Estimated by a model fitted to DFT

{"formula": "Mo(111) [Im-3m]/FeNi₃(111) [Pm-3m] interface", "xc": "surrogate r2SCAN+rVV10", "work per unit area to separate the interface into two free surfaces [J/m2]": 4.47}
{"formula": "SrHfO₃(001) [Pnma]/Sr₂Nb₂O₇(010) [Cmc2₁] interface", "xc": "surrogate r2SCAN+rVV10", "work per unit area to separate the interface into two free surfaces [J/m2]": 1.11}
{"formula": "Ti₆O(10-10) [P-31c]/V₃Sb(100) [Pm-3n] interface", "xc": "surrogate r2SCAN+rVV10", "work per unit area to separate the interface into two free surfaces [J/m2]": 4.48}
{"formula": "La(111) on PbO(001) (litharge structure)", "xc": "surrogate r2SCAN+rVV10", "remark": "this method failed a lab check: a work of adhesion's change between two substrates", "reversible work per unit area to separate the interface into two free surfaces [J/m2]": 0.62}
{"formula": "RuO₂(100) [P4₂/mnm]/Pt₂Ge(10-10) [P-62m] interface", "xc": "surrogate r2SCAN+rVV10", "work per unit area to separate the interface into two free surfaces [J/m2]": 1.7}
{"formula": "AgBr(100) [Fm-3m]/RbCl(100) [Fm-3m] interface", "xc": "surrogate r2SCAN+rVV10", "work per unit area to separate the interface into two free surfaces [J/m2]": 0.32}
{"formula": "CuZn(110)–CaTiO₃(001) (orthorhombic perovskite structure) interface", "xc": "surrogate r2SCAN+rVV10", "remark": "this method failed a lab check: a work of adhesion's change between two substrates", "reversible work per unit area to separate the interface into two free surfaces [J/m2]": 0.87}
{"formula": "NbP(001) [I4₁md]/PdSb₂(100) [Pa-3] interface", "xc": "surrogate r2SCAN+rVV10", "work per unit area to separate the interface into two free surfaces [J/m2]": 2.99}
{"formula": "P6/mmm YbSi2(10-11) on I-42d CuGaSe2(110)", "xc": "surrogate r2SCAN+rVV10", "remark": "this method failed a lab check: work of separation", "work per unit area to separate the interface into two free surfaces [J/m2]": 1.21}
{"formula": "Pd(111) on SiC(11−20) (4H structure)", "xc": "surrogate r2SCAN+rVV10", "remark": "this method failed its lab check", "reversible work per unit area to separate the interface into two free surfaces [J/m2]": 3.76}
{"formula": "Rh(100) [Fm-3m]/SrO₂(001) [I4/mmm] interface", "xc": "surrogate r2SCAN+rVV10", "remark": "this method failed a lab check: work of separation", "work per unit area to separate the interface into two free surfaces [J/m2]": 2.38}
{"formula": "P63/mmc Co(10-11) on I4/mmm Sr4P2O(101)", "xc": "surrogate r2SCAN+rVV10", "remark": "this method failed a lab check: work of separation", "work per unit area to separate the interface into two free surfaces [J/m2]": 1.84}
{"formula": "Fd-3m HfW2(111) on P-3m1 Ge2As2Te5(0001)", "xc": "surrogate r2SCAN+rVV10", "remark": "this method failed a lab check: work of separation", "work per unit area to separate the interface into two free surfaces [J/m2]": 2.67}
{"formula": "Ta₃AlC₂(0001) [P6₃/mmc]/PdTe(0001) [P6₃/mmc] interface", "xc": "surrogate r2SCAN+rVV10", "work per unit area to separate the interface into two free surfaces [J/m2]": 3.45}
{"formula": "Pbam Ru5Si3(010) on P63/mmc Ti2InN(0001)", "xc": "surrogate r2SCAN+rVV10", "work per unit area to separate the interface into two free surfaces [J/m2]": 5.17}
{"formula": "Cmcm SrSn(010) on Pnna BiTaO4(110)", "xc": "surrogate r2SCAN+rVV10", "remark": "this method failed a lab check: work of separation", "work per unit area to separate the interface into two free surfaces [J/m2]": 1.51}
{"formula": "P4/mmm NbIr(101) on Pbcn Mo2C(010)", "xc": "surrogate r2SCAN+rVV10", "work per unit area to separate the interface into two free surfaces [J/m2]": 4.59}
{"formula": "Fm-3m ThN(100) on I41md TaP(001)", "xc": "surrogate r2SCAN+rVV10", "work per unit area to separate the interface into two free surfaces [J/m2]": 2.84}
{"formula": "YZn(111) [Pm-3m]/Mo(111) [Im-3m] interface", "xc": "surrogate r2SCAN+rVV10", "work per unit area to separate the interface into two free surfaces [J/m2]": 3.49}
{"formula": "Pm-3m LaCd(100) on Fm-3m TbN(100)", "xc": "surrogate r2SCAN+rVV10", "remark": "this method failed a lab check: work of separation", "work per unit area to separate the interface into two free surfaces [J/m2]": 1.75}
{"formula": "Cs₂SnCl₆(111) [Fm-3m]/V₂MoO₈(010) [Cmm2] interface", "xc": "surrogate r2SCAN+rVV10", "work per unit area to separate the interface into two free surfaces [J/m2]": 0.31}
{"formula": "Ta(110) on Li2O(110) (antifluorite structure)", "xc": "surrogate r2SCAN+rVV10", "remark": "this method failed a lab check: a work of adhesion's change between two substrates", "reversible work per unit area to separate the interface into two free surfaces [J/m2]": 2.05}
{"formula": "LaZn(110) [Pm-3m]/FePt(001) [P4/mmm] interface", "xc": "surrogate r2SCAN+rVV10", "work per unit area to separate the interface into two free surfaces [J/m2]": 3.5}
{"formula": "Pm-3m NdZn(100) on P-3m1 MgCl2(0001)", "xc": "surrogate r2SCAN+rVV10", "remark": "this method failed a lab check: work of separation", "work per unit area to separate the interface into two free surfaces [J/m2]": 0.3}